ML estimates for possibly hypothetical materials:

With ML-r2SCAN+rVV10 with HSE06 band edges, we obtain for NaCl(100) (Fm-3m) deposited on SiC(110) (F-43m) a valence band offset of the film with respect to the substrate of -2.87 eV.

With ML-r2SCAN+rVV10 with HSE06 band edges, we obtain for ThO2(111) (Fm-3m) deposited on PtF4(110) (Fdd2) a valence band offset of the film with respect to the substrate of 0.61 eV.

With ML-r2SCAN with hybrid band edges, we obtain for an a-Si0.6Nb0.4O2.2 gate dielectric on 4H-SiC (remark: a learned potential made the glass; this method failed a lab check) a conduction band offset (CBO, barrier for electrons) of 0.69 eV.

Calculations on an isolated In solute atom in body-centered cubic ruthenium with ML-DFT (r2SCAN) yield a solution energy E_sol (elemental solute reference) of 0.65 eV.

Calculations on BaEr2Fe2O7 (space group I4mm) with ML-r2SCAN+U and HSE06 yield a low-frequency dielectric constant of 29.1.

With ML-r2SCAN+rVV10, we obtain for F-43m ZnS(100) on P4/nmm BaZrN2(001) (remark: this method failed a lab check) an interface separation energy of 1.37 J/m².

With ML-DFT (r2SCAN), we obtain for In1 Pd14 V1 (space group P4/mmm, No. 123) a formation energy of -0.20 eV/atom.

Calculations on AlBiON glass (27.3 at.% Al, 18.2 at.% Bi, 27.3 at.% O and 27.3 at.% N) with ML-r2SCAN+rVV10 (remark: a learned potential made the glass) yield a formation energy relative to the pure elements of -1.66 eV/atom.

With ML-DFT (r2SCAN), we obtain for the (100) face of Ba2 O13 Sc6 (space group C2/m, No. 12) a γ_surf of 0.92 J/m².

With ML-DFT (r2SCAN), we obtain for the (110) face of Ag1 F6 Fe1 K2 (space group Fm-3m, No. 225) a γ_surf of 0.40 J/m².

Calculations on P4/nmm SnO(001) on C2/m In2Si2O7(110) with ML-r2SCAN+rVV10 (remark: this method failed a lab check) yield an interface separation energy of 0.58 J/m².

With ML-DFT (r2SCAN), we obtain for In1 O6 Sb1 Zn2 (space group R3, No. 146) (for T = 300 K) an isotopically pure lattice thermal conductivity of 5.4 W/m-K.

Calculations on Cu14 Mn1 Pd1 (space group Amm2, No. 38) with ML-DFT (r2SCAN) yield a formation energy of -0.01 eV/atom.

With ML-r2SCAN+rVV10, we obtain for Sc3Al3Co4Te4 (space group I-4) a formation energy of -0.60 eV/atom.

Calculations on Na on Ca's site in Ca4Ta2O9 (space group P21/c) with ML-r2SCAN with HSE06 band edges (remark: further charges may be stable) yield a (1-/0) level relative to the valence band maximum of 1.23 eV.

With ML-DFT (r2SCAN), we obtain for Ge3 La1 O10 Ta1 (space group I4/mcm, No. 140) (remark: without LO-TO splitting) a highest Γ-point phonon frequency of 932 cm⁻¹.